Calculated results with some random noise added

## hexagonal La2O3 (space group P-3m1), Y in place of one La atom next to the O vacancy
approximate HSE06 results
thermodynamic charge transition level (+1/0) from the valence band: 4.04 eV

## bixbyite Sc2O3, nearest-neighbor pair of Mg substituting for Sc and Al at a Sc site
approximate HSE06 results
remark: the host may rearrange around Al_Sc–Mg_Sc(+1)
transition level above valence band (+1/0): 0.63 eV

## monoclinic HfO2, complex of S substituting for O and interstitial Cu
approximate HSE06 results
remark: S_O–Cu_i(+6) may not be converged; a level of S_O–Cu_i may be missing
+6/+4 charge-state transition energy above the VBM: 0.77 eV

## monoclinic ZrO2, Ga_Zr-Ta_Zr complex
approximate HSE06 results
+1/0 ionization level above the VBM: 0.65 eV

## wurtzite AlN (space group P63mc), B on Al's site next to Ge on Al's site
approximate HSE06 results
location of ε(+1/-1) above the valence band edge: 4.28 eV

## 4H-SiC, Mg on Si's site next to a vacancy of C
approximate HSE06 results
0/-1 thermodynamic level (from VBM): 1.64 eV

## HfZrO4 (space group Pc), nearest-neighbour pair of a single F atom replacing O and Ta on the Hf sublattice, an ordered alloy
approximate HSE06 results
transition level above valence band (+1/-2): 5.25 eV

## crystalline InGaZnO4, with Ga and Zn ordered in rows, complex of a W_In substitution and a vacancy on the Ga site
approximate HSE06 results
remark: W_In–v_Ga can rearrange into a lower defect
ε(+2/+1) − E_V: 0.82 eV

## wurtzite GaN (space group P63mc), C on Ga's site next to Mn on Ga's site
approximate HSE06 results
+2/+1 thermodynamic level (from VBM): 0.47 eV

## θ-Al2O3, Si on the Al site next to a vacant Al site
approximate HSE06 results
remark: the host may rearrange around Si_Al–v_Al(0); the host may rearrange around Si_Al–v_Al(-1)
position of the 0/-1 level above the VBM: 0.77 eV